Machine-learning estimates, not calculations

diamond-cubic germanium [Fd-3m], S substitutional paired with vanadium in an interstitial position
functional: ML-predicted HSE06
binding energy (positive if they attract) (S_Ge(0) + vanadium_i(0) → S_Ge–vanadium_i(0)): 1.42 eV

β-gallium oxide, Lu-Ni pair (Lu(Ga)–Ni(i))
functional: estimated HSE06
binding energy (positive if they attract) (Lu_Ga(0) + Ni_i(+2) → Lu_Ga–Ni_i(+2)): 0.02 eV

zincblende cadmium telluride [F-43m], Br-Mo pair (Br(Te)–Mo(Cd))
functional: ML-predicted HSE06
binding energy (positive if they attract) (Br_Te(+1) + Mo_Cd(+1) → Br_Te–Mo_Cd(+2)): -0.17 eV

zinc-blende GaP [F-43m], Cd on Ga's site next to W on Ga's site
functional: ML-estimated HSE06
binding energy (positive if they attract) (Cd_Ga(-1) + W_Ga(0) → Cd_Ga–W_Ga(-1)): 0.11 eV

wurtzite aluminum nitride, Be-Sn pair (Be(Al)–Sn(Al))
functional: estimated HSE06
binding energy (positive if they attract) (between neutral defects): 4.39 eV

hafnium oxide [Pca21], Y-Mn pair (Y(Hf)–Mn(i))
functional: surrogate HSE06
binding energy (positive if they attract) (between neutral defects): 3.45 eV

CuAu-I ordered In0.5Ga0.5As, Si-W pair (Si(In)–W(In)), atomically ordered alloy
functional: surrogate HSE06
binding energy (positive if they attract) (between neutral defects): -0.23 eV

baddeleyite (zirconia), As-F pair (As(O)–F(i))
functional: ML-predicted HSE06
binding energy (positive if they attract) (As_O(+2) + F_i(-1) → As_O–F_i(+1)): 1.79 eV